Predictions of a model fitted to DFT for materials that may not exist (not simulated directly)

* tetragonal TaNbIn<sub>2</sub>Te<sub>4</sub> (I4<sub>1</sub>/amd, no. 141): ML-r²SCAN+rVV10 imaginary part of the interband dielectric function at 5 eV 11
* monoclinic Hf<sub>2</sub>Ni<sub>16</sub>Ge<sub>5</sub>P<sub>3</sub> (C2/m, no. 12): ML-r2SCAN imaginary part of the interband dielectric function at 5 eV 9
* La3Co2(CBi)2Bi (I4/mmm): ML-r2SCAN imaginary part of the interband dielectric function at 5 eV 9
* cubic Zr<sub>7</sub>Ti (Fm-3m, no. 225): ML-r2SCAN imaginary part of the interband dielectric function at 5 eV 7.6
* tetragonal CaRh<sub>4</sub>Sb<sub>2</sub> (P4<sub>2</sub>/mnm, no. 136): ML-r2SCAN imaginary part of the interband dielectric function at 5 eV 5.9
* tetragonal Mn<sub>2</sub>CuNi (P4/mmm, no. 123): ML-r2SCAN imaginary part of the interband dielectric function at 5 eV 7.3
* trigonal Sr<sub>18</sub>Ta<sub>2</sub>Zn<sub>3</sub>Cd<sub>15</sub>Pd (P-3m1, no. 164): ML-r2SCAN imaginary part of the interband dielectric function at 5 eV 3.0
* hexagonal TbCuIn (P6<sub>3</sub>/mmc, no. 194): ML-r2SCAN imaginary part of the interband dielectric function at 5 eV 8.4
* orthorhombic Sc<sub>7</sub>Ta<sub>22</sub>Nb<sub>3</sub> (Cmcm, no. 63): ML-r2SCAN imaginary part of the interband dielectric function at 5 eV 12
* monoclinic Sn<sub>3</sub>Bi<sub>2</sub> (C2/c, no. 15): ML-r²SCAN+rVV10 imaginary part of the interband dielectric function at 5 eV 3.0
* monoclinic Mn<sub>3</sub>VFe<sub>9</sub>Si<sub>9</sub>N (Cm, no. 8): ML-r2SCAN imaginary part of the interband dielectric function at 5 eV 11
* Y3Cu3Ag8 (Immm): ML-r2SCAN imaginary part of the interband dielectric function at 5 eV 5.2